Estimates for ideal, clean interfaces

{"formula": "magnesium(101̄0) on top of LaAsTe(001)", "xc": "ML-estimated r2SCAN+rVV10", "remark": "this method failed a lab check: work of separation", "work of separation [J/m²]": 0.92}
{"formula": "P6/mmm BaAg5(0001) on P4/mmm FePt(001)", "xc": "ML-estimated r2SCAN+rVV10", "work of separation [J/m²]": 2.66}
{"formula": "niobium monoxide (100) on top of hafnium digermanide (010)", "xc": "ML-estimated r2SCAN+rVV10", "work of separation [J/m²]": 3.48}
{"formula": "cadmium(0001)/Sr-terminated strontium hafnate (010) stack", "xc": "ML-estimated r2SCAN+rVV10", "remark": "this method failed a lab check: a work of adhesion's change between two substrates", "work of separation [J/m²]": 0.7}
{"formula": "hafnium(0001)/molybdenum monocarbide (101̄1) stack", "xc": "ML-estimated r2SCAN+rVV10", "remark": "this method has passed no lab check, and failed one on pairs that react", "work of separation [J/m²]": 4.57}
{"formula": "boron suboxide (011̄2) on top of titanium dioxide (112) (I4₁/amd)", "xc": "ML-estimated r2SCAN+rVV10", "work of separation [J/m²]": 2.44}
{"formula": "titanium nitride (001)/yttrium fluoride (111) stack", "xc": "ML-estimated r2SCAN+rVV10", "remark": "this method failed a lab check: a work of adhesion's change between two substrates", "work of separation [J/m²]": 0.77}
{"formula": "calcium chromate (100) on top of magnesium fluoride (100)", "xc": "ML-estimated r2SCAN+rVV10", "work of separation [J/m²]": 0.34}